Machine-learning estimates, not calculations

4H-SiC, F$_{i}$–N$_{i}$ pair by surrogate HSE (remark: shallow levels aren't counted) → acceptor ionization energy (0/−) 2.01 eV
wurtzite GaN (P6$_3$mc), P$_{N}$–O$_{i}$ pair by ML-estimated HSE → pair binding energy (positive if bound) for neutral pair from neutral constituents 0.3 eV
hexagonal La$_2$O$_3$, C$_{La}$–V$_{O}$ pair by estimated HSE (remark: shallow levels aren't counted) → (4−/5−) level relative to the valence band maximum 4.87 eV
cubic BAs, Mg$_{B}$–N$_{i}$ pair by surrogate HSE (remark: shallow levels aren't counted) → (−/2−) level relative to the valence band maximum 1.38 eV
diamond cubic Si, As$_{Si}$–Be$_{Si}$ pair by ML-estimated HSE → pair binding energy (positive if bound) for Fermi energy at the valence band edge 1.12 eV
2H-MoS$_2$ (P6$_3$/mmc), Al$_{Mo}$–Cl$_{S}$ pair by ML-predicted HSE → pair binding energy (positive if bound) for Al$_{Mo}^{-}$ + Cl$_{S}^{+}$ -> (Al$_{Mo}$–Cl$_{S}$)$^{0}$ 1.02 eV
cassiterite (SnO$_2$), Si$_{O}$–Na$_{i}$ pair by ML-predicted HSE → pair binding energy (positive if bound) for Fermi energy at mid-gap -0.55 eV
low quartz (SiO$_2$), P$_{Si}$–K$_{i}$ pair by surrogate HSE → pair binding energy (positive if bound) for P$_{Si}^{-}$ + K$_{i}^{-}$ -> (P$_{Si}$–K$_{i}$)$^{2-}$ 0.51 eV
monoclinic ZrO$_2$ (P2$_1$/c), Cd$_{Zr}$–Sr$_{Zr}$ pair by surrogate HSE (remark: shallow levels aren't counted) → acceptor ionization energy (0/−) 1.06 eV
bixbyite In$_2$O$_3$ (Ia$\bar{3}$), C$_{O}$–Ca$_{In}$ pair by estimated HSE → pair binding energy (positive if bound) for C$_{O}^{4+}$ + Ca$_{In}^{-}$ -> (C$_{O}$–Ca$_{In}$)$^{3+}$ 1.85 eV
HfO2 (Pca21), Lu on Hf's site next to interstitial Cu by surrogate HSE → pair binding energy (positive if bound) for neutral pair from neutral constituents 4.91 eV
wurtzite BeO (P63mc), La on Be's site next to a vacancy of O by ML-predicted HSE (remark: shallow levels aren't counted) → acceptor ionization energy (0/−) 6.98 eV